Machine-learning estimates, not calculations

At the ML-estimated HSE06 level, a single Cl atom replacing C with Al on the Si sublattice as its nearest neighbour in 4H-SiC in P63mc shows a binding energy (positive if they attract) (between neutral defects) of 3.68 eV.